Surrogate-model predictions

1. I41/amd Sn(110) on Pnma TaVO5(100): ML-predicted r²SCAN+rVV10 (remark: this method failed a lab check: work of separation) work of separation 0.4 J/m^2
2. zinc-blende AlSb(110) with a cubic CsPbBr₃(110) overlayer: ML-predicted r²SCAN+rVV10 work of separation 0.5 J/m^2